| compound | space group | method | remark | result |
|---|---|---|---|---|
| orthorhombic InLaBa$_2$Te$_5$ | Cmc2$_1$, #36 | ML-r2SCAN+rVV10 | without LO-TO splitting | highest-frequency Γ mode without LO–TO splitting 193 cm⁻¹ |
| hexagonal Re$_3$NaN$_6$ | P6$_3$/mcm, #193 | ML-r2SCAN | - | heat of formation -0.1 eV per atom |
| junction between ZnS$_{0.3125}$Se$_{0.5}$Te$_{0.1875}$ and GaP$_{1-x}$Sb$_x$ (x = 0.4375), coherently strained to (001)-oriented ZnS$_{0.875}$Se$_{0.125}$ | - | ML-HSE06 + SOC | this method failed a lab check | VBO (ZnS$_{0.3125}$Se$_{0.5}$Te$_{0.1875}$ relative to GaP$_{0.5625}$Sb$_{0.4375}$) -1.1 eV |
| CuPd(110) on top of Sc$_2$Si$_2$O$_7$(110) (thortveitite type) | - | ML-r2SCAN+rVV10 with HSE06 band edges | - | n-type barrier height 2.3 eV |